Surrogate-model predictions

When a complex of a Si_Ga substitution and a Cr_i interstitial in β-Ga2O3 (C2/m) is calculated with ML-predicted HSE06, the binding energy associated with Si_Ga(+1) + Cr_i(+3) → Si_Ga–Cr_i(+4) is -1.03 eV.
When the P_Hf-Be_i complex in monoclinic HfO2 is calculated with ML-predicted HSE06, the Fermi-level-dependent binding energy at the conduction band's bottom is 1.87 eV.
When the 1NN complex of the Te_Ge substitutional defect with Mg at a site normally held by Ge in germanium is calculated with ML-estimated HSE06, the binding energy (positive if they attract) (between neutral defects) is 3.03 eV.
We ran estimated HSE06 on a complex of Mn occupying one Al site and the Zr-on-Al substitution at nearest-neighbour separation in wurtzite AlN and found that its binding energy (positive if they attract) (Mn_Al(+2) + Zr_Al(+1) → Mn_Al–Zr_Al(+3)) is -1.02 eV.
When La on the In site paired with a W atom occupying an In site in bixbyite In2O3 (Ia-3) is calculated with surrogate HSE06, the neutral complex dissociation energy is 0.19 eV.
When a nearest-neighbor pair of a missing Si atom and a Si atom occupying a C site in 4H-SiC (P63mc) is calculated with surrogate HSE06, the binding energy (positive if they attract) (between neutral defects) is 2.62 eV.
We ran estimated HSE06 on a nearest-neighbor pair of a Ni_i interstitial and Si at an O site in monoclinic ZrO2 (P21/c) and found that its energy released by the reaction Si_O(0) + Ni_i(0) → Si_O–Ni_i(0) is 1.5 eV.
We ran estimated HSE06 on O replacing a Si atom beside N substituting for O in alpha-quartz SiO2 (P3221) and found that its binding energy at E_F = the valence band's top is 1.73 eV.